All results below come from a machine-learned surrogate that estimates what the named method would give; none is a calculation or measurement. Some random noise has been added.

The ML-HSE06 functional places the complex binding energy (sum of the two neutral formation energies minus that of the neutral pair) for S at an interstitial site adjacent to the Ge-on-In substitution in bixbyite In2O3 at 1.4 eV.
Estimated neutral binding energy (referenced to the two isolated neutral defects, positive if pairing is favoured) for Ta occupying one Be site in the first coordination shell of one Cr atom in place of a host Be atom in BeO (ML-HSE06): 1.3 eV.
We report the ML-r2SCAN work of separation after relaxation for the interface between In(101) and Nb-ended aluminium diboride-type NbB2(0001) containing Cr at a dose of 2.7e14 cm^-2 (remark: not checked against measurements) as about 2.79 J/m².
The ML-HSE06 number for the neutral binding energy (referenced to the two isolated neutral defects, positive if pairing is favoured) of an empty P lattice site immediately neighbouring a single Fe atom replacing In in InP is -0.02 eV.
For H occupying one O site next to substitutional C on the O site in rhombohedral LaAlO3, the pair binding energy (energy of the isolated neutral defects minus that of the neutral pair) at the ML-HSE06 level of theory is 0.83 eV.
When Na at an interstitial site added to a vacant site bordered by four Bi in substitutional positions in Ge (Fd-3m) (remark: all defects neutral) is treated with ML-HSE06, the incremental interstitial binding energy is 1.0 eV.
For an overlayer of Sn(100) on ZnAl2O4(001) (spinel structure) with 10.8 N atoms per square nanometre at the buried interface (remark: this method failed a lab check: a work of adhesion's change between two substrates), ML-r2SCAN+rVV10 gives the relaxed separation work (lower of the values for leaving the impurity on the film or on the substrate) as 0.5 J/m2.
Modelling Ir(001) on rock salt-type NaF(001) with 11.7 atoms/nm² of S where the two meet (remark: not checked against measurements) with ML-r2SCAN, one finds that the work of separation (relaxed, with the impurity staying on whichever surface gives the lower energy) is 0.2 J/m2.
ML-HSE06 puts the binding energy of the added interstitial for the Ru interstitial held at a vacancy whose nearest neighbours include three N in germanium (remark: all defects neutral) at 1.48 eV.
The ML-HSE06 value of the binding energy for Ge with one O atom in place of a host Ge atom sitting right next to the Ca_Ge substitutional defect (remark: all defects neutral) is 3.03 eV.
According to ML-r2SCAN, the interface segregation energy for Be at a site normally held by Si placed at the amorphous Zr0.9Al0.1O1.95-on-Si(001) interface (remark: an idealized interface; a learned potential made the glass) equals -1.4 eV.
Evaluating the film-substrate work of separation (including relaxation, with the impurity remaining on the surface where it is more stable) for Zr-ended 211 MAX-type Zr2SnC(0001) covered first with N at 13.1 atoms per nm² and then with Pb(111) (remark: not checked against measurements) with ML-r2SCAN gives about 0.9 J/m2.
